Machine-learning estimates, not calculations

zinc blende boron arsenide, Cr hopping between interstitial positions, neutral charge state
functional: ML-estimated HSE06
migration barrier: 1.45 eV

C in Fd-3m, Al migration by the vacancy mechanism, diamond-cubic, on C's site, paired with a vacancy of C, charge -1
functional: surrogate r2SCAN
migration barrier: 8.08 eV

tetragonal zirconia, Mo hopping between interstitial positions, 2+ charge state
functional: surrogate HSE06
migration barrier: 2.24 eV

HfO2 in Pca21, Fe migration by the interstitial mechanism, polar orthorhombic, charge +3
functional: ML-predicted r2SCAN
migration barrier: 2.71 eV

wurtzite aluminum nitride, As hopping between interstitial positions, 1+ charge state
functional: ML-predicted r2SCAN
migration barrier: 1.13 eV

rock salt magnesium oxide, N hopping between interstitial positions, neutral charge state
functional: surrogate r2SCAN
migration barrier: 1.45 eV

CdTe in F-43m, Ge migration by the interstitial mechanism, zinc-blende, charge 0
functional: surrogate r2SCAN
migration barrier: 0.53 eV

3C-silicon carbide, Mn hopping between interstitial positions, neutral charge state
functional: ML-r2SCAN
migration barrier: 2.38 eV

ZnSe in F-43m, Ga migration by the interstitial mechanism, zinc-blende, charge +1
functional: ML-estimated r2SCAN
migration barrier: 0.91 eV